Predictions of a model fitted to DFT for known or invented materials (not calculations)

Calculations on LaHfGe$_2$F$_{15}$ (space group P-4m2) with ML-r2SCAN (remark: without LO-TO splitting) yield an ω$_{max}$(Γ) of 712 cm-1.
Calculations on Li6Sc2PdO8 (space group P4/ncc) with ML-HSE06 yield an electronic contribution to the dielectric constant of 4.11.